Estimates, from a fitted model

For each compound: ML-estimated volume per atom [Å³]; ML-estimated bulk modulus [GPa]; ML-estimated total thermal conductivity [W/(cm K)]; ML-estimated highest Raman-active frequency [meV]
Te₀.₄Sr₀.₆O₂: 13.8, 96, 0.0204, 97
TiW2S14Se8O2: 25, 14.8, 0.0140, 94
P4SbSe8: 27, 19.4, 0.0131, 64
PbH₅C₄O₂Cu: 11.4, 21.3, 0.0137, 410
Sr₀.₁₇₃₂Ca₀.₀₀₁₇Cd₀.₂₇₃Pb₀.₅₅₂F₂: 15.7, 65, 0.0071, 48
RbZn₄Bi₃O₉ (P2/c, monoclinic): 16.0, 58, 0.0137, 86
Cs₂Na₃Mg₃Zn₈P₉: 21, 44.1, 0.0187, 44
NaEr2Te5Ag3: 28, 41.5, 0.0061, 22
Nd₀.₉₂Y₀.₀₈TaO₂N: 13.0, 190, 0.081, 97
HoMn0.92Cr0.08Si: 18.4, 103, 0.0341, 43
BaLa₂Si₃O₁₀ (P2₁/m, monoclinic): 14.1, 90, 0.0186, 130
AlGe: 20, 69, 0.103, 41
RbMgSb (P4/nmm, tetragonal): 34, 23.7, 0.0295, 32
SmCo8Cu4: 12.8, 145, 0.184, 39
MnLi₂Cl₂O: 15.6, 44.4, 0.0198, 69
KAgPtO3: 15.9, 61, 0.0217, 78